Q: What does an ML model of a dielectric-dependent hybrid with spin–orbit coupling give for the Ca0.5Pb0.5Zr0.25Ti0.75O3–LaScO3 heterointerface, coherently strained to (001)-oriented Ca0.5Pb0.5Zr0.5Hf0.5O3 (remark: this method failed a lab check)?
A: The CBO (LaScO3 relative to Ca0.5Pb0.5Zr0.25Ti0.75O3) is 2.5 eV.

Task: estimate the ML model of a dielectric-dependent hybrid with spin–orbit coupling result for La0.5Y0.5Sc0.75Lu0.25O3/SrSn0.5Ti0.5O3 on LaGa0.75Sc0.25O3(001) (remark: this method failed a lab check).
Answer: CBO (SrSn0.5Ti0.5O3 relative to La0.5Y0.5Sc0.75Lu0.25O3) -1.5 eV

Task: estimate the ML model of a dielectric-dependent hybrid with spin–orbit coupling result for the LaSc0.75Al0.25O3–Pb0.5Sr0.5SnO3 heterointerface, coherently strained to (001)-oriented KTaO3 (remark: this method failed a lab check).
Answer: CBO (Sr0.5Pb0.5SnO3 relative to LaAl0.25Sc0.75O3) -2.5 eV

Task: estimate the ML model of a dielectric-dependent hybrid with spin–orbit coupling result for the β-Al1.25In0.5Ga0.25O3–β-Ga0.75Al1.25O3 heterointerface, coherently strained to (010)-oriented β-Al0.5Ga1.5O3 (remark: this method failed a lab check).
Answer: CBO (β-Al1.25Ga0.75O3 relative to β-Al1.25In0.5Ga0.25O3) 1.0 eV

Q: What does an ML model of a dielectric-dependent hybrid with spin–orbit coupling give for the β-Al1.25In0.5Ga0.25O3–β-Al1.5In0.25Ga0.25O3 heterointerface, coherently strained to (001)-oriented β-Al0.75Ga1.25O3 (remark: this method failed a lab check)?
A: The CBO (β-Al1.5In0.25Ga0.25O3 relative to β-Al1.25In0.5Ga0.25O3) is 0.5 eV.

Q: What does an ML model of a dielectric-dependent hybrid with spin–orbit coupling give for the BiInO3–YInO3 heterointerface, coherently strained to (001)-oriented Ba0.5Sr0.5ZrO3 (remark: this method failed a lab check)?
A: The CBO (YInO3 relative to BiInO3) is 0.6 eV.

Task: estimate the ML model of a dielectric-dependent hybrid with spin–orbit coupling result for the β-AlGa0.5In0.5O3–β-Al1.5In0.25Ga0.25O3 heterointerface, coherently strained to (−201)-oriented β-Al0.75Ga1.25O3 (remark: this method failed a lab check).
Answer: CBO (β-Al1.5In0.25Ga0.25O3 relative to β-AlIn0.5Ga0.5O3) 0.8 eV

Q: What does an ML model of a dielectric-dependent hybrid with spin–orbit coupling give for the SrSnO3–Na0.5K0.5TaO3 heterointerface, coherently strained to (001)-oriented LaAl0.75Lu0.25O3 (remark: this method failed a lab check)?
A: The CBO (K0.5Na0.5TaO3 relative to SrSnO3) is -0.4 eV.